a-(HfO$_2$)$_{0.599}$(SiO$_2$)$_{0.235}$(La$_2$O$_3$)$_{0.07}$(TiO$_2$)$_{0.096}$
functional: ML-r2SCAN+rVV10
remark: a learned potential made the glass
density: 6.94 g/cc

Mg$_2$RuCu$_3$ intermetallic in R$\bar{3}$m, (02$\bar{2}$1) face
functional: ML-DFT-r2SCAN
work function φ: 4.09 eV

Ba$_2$Ga$_3$Sb (barium gallium antimonide) in P$\bar{6}$2m, (21$\bar{3}$1) face
functional: ML-DFT-r2SCAN
work function φ: 3.04 eV

ScAl$_2$Ga$_2$Cu$_6$ intermetallic in P$\bar{6}$m2
functional: ML-DFT-r2SCAN
heat of formation: -0.26 eV/atom

RhTe$_2$/PbI$_2$ monolayer
functional: ML-r2SCAN+rVV10 with HSE06 band edges
remark: this method failed a lab check
φ$_{Bn}$: 0.78 eV

Sr$_2$CrOsO$_6$ (strontium chromium osmium oxide) in P$\bar{3}$m1
functional: ML-HSE06, on the structure from r2SCAN+U
optical dielectric constant ε$_∞$ calculated with HSE06: 5.60

La$_6$Cu$_8$V$_8$O$_3$ (lanthanum copper vanadium oxide) in C222
functional: ML-DFT-HSE06
estimated band gap: 0.00 eV

Na$_3$VO$_4$ (sodium vanadium oxide) in I$\bar{4}$2m
functional: ML-r2SCAN, quasi-harmonic to first order
direction-averaged linear expansion coefficient α$_L$(300 K) computed with the r2SCAN functional: 16.2 ppm/°C